Sc2VTe4 [C2/m]; ML-r²SCAN; mean electron effective mass: 0.85 m_e
La4SiO8 [Pnma]; ML-HSE06 with spin-orbit coupling where it matters, over all directions; mean electron effective mass: 1.88 m_e
SrLaPuPO7 [P-43m]; ML-r²SCAN; mean electron effective mass: 10.5 m_e
CaZn3Ge2PF9 [P21/c]; ML-r²SCAN; mean electron effective mass: 0.83 m_e
cubic YRhF6 [Fm-3m, No. 225]; ML-r²SCAN; mean electron effective mass: 1.42 m_e
monoclinic C10H8V2O8 [P21/c, No. 14]; ML-r2SCAN+rVV10; mean electron effective mass: 8.7 m_e
C14H13NO3S [P-1]; ML-r2SCAN+rVV10; mean electron effective mass: 7.4 m_e
monoclinic Sr5CeNpScP7 [P2/m, No. 10]; ML-r2SCAN+rVV10; mean electron effective mass: 6.7 m_e
orthorhombic Ta2SbS10 [P21212, No. 18]; ML-r²SCAN; mean electron effective mass: 1.46 m_e
orthorhombic Zn3Mn2O5 [Cmc21, No. 36], carriers: electrons; ML-HSE06 with spin-orbit coupling where it matters, over all directions; mean electron effective mass: 0.30 m_e
Ca26MnF54 [Fm-3m]; ML-r²SCAN; mean electron effective mass: 0.77 m_e
triclinic WO3(N2O4) [P1, No. 1]; ML-r2SCAN+rVV10; mean electron effective mass: 3.8 m_e